Machine-learning estimates, not calculations

When Al3Sc(111) on N-ended TaN(10−12) (tungsten carbide structure) is calculated with ML-predicted r2SCAN+rVV10 (remark: this method has passed no lab check, and failed one on pairs that react), the work of separation is 2.9 J/m².
When TmMg(110) (Pm-3m)/Ta2C(01-11) (P-3m1) is calculated with ML-predicted r2SCAN+rVV10, the work of separation is 2.9 J/m².
We ran ML-predicted r2SCAN+rVV10 on Fm-3m ZrC(100) on P63/mmc V2AlC(0001) and found that its work of separation is 3.9 J/m².
We ran ML-predicted r2SCAN+rVV10 on BeAl2O4(100) (Pnma)/KAgO(110) (I4/mmm) and found that its work of separation is 1.4 J/m².
We ran ML-predicted r2SCAN+rVV10 on P63/mmc C(0001) on I-42m Cu2ZnGeSe4(101) (remark: this method failed a lab check: work of separation) and found that its work of separation is 0.2 J/m².
We ran ML-predicted r2SCAN+rVV10 on a film of Mg(0001) on MgF2(100) (rutile structure) (remark: this method failed a lab check: a work of adhesion's change between two substrates) and found that its work of separation is 0.3 J/m².
We ran ML-predicted r2SCAN+rVV10 on C2/m CuNbO3(110) on P63/mmc WSe2(0001) and found that its work of separation is 0.4 J/m².
When SrSe(100) (Fm-3m)/Lu2O3(100) (Ia-3) is calculated with ML-predicted r2SCAN+rVV10, the work of separation is 0.9 J/m².